compound; space group; system; method; remark; result
Si0.875Sn0.125/In0.6875Ga0.3125As0.875Sb0.125 on InAs(110); -; -; ML-HSE06 with spin–orbit coupling; this method failed a lab check; conduction band offset Ec(In0.6875Ga0.3125As0.875Sb0.125) − Ec(Si0.875Sn0.125) 0.03 eV
ordered SrAg6Sn0.25Ge1.75; P-3m1, No. 164; (01-13) face; ML-r2SCAN+rVV10; -; work function φ 4.01 eV